- Lu4Ta9C2N8(001) surface [#140]: ML-BEEF-vdW, on RPBE's structures E_ads of CO (BEEF-vdW) -1.41 eV